Q: What does ML-r²SCAN give for the BeLi<sub>2</sub>GeO<sub>4</sub>(010) surface [Pc, monoclinic]?
A: The ionization potential is 6.7 eV.

Task: estimate the ML-r²SCAN+U+rVV10 result for the (110) surface of LuSb3O6 [Pc].
Answer: ionization potential 5.8 eV

Task: estimate the ML-r²SCAN+rVV10 result for the MgSiN<sub>2</sub>(01-12) surface [R-3m, rhombohedral].
Answer: ionization potential 4.8 eV

Q: What does ML-r²SCAN+rVV10 give for the ZrNa<sub>2</sub>Br<sub>6</sub>(101) surface [P4<sub>2</sub>/mnm, tetragonal]?
A: The ionization potential is 7.0 eV.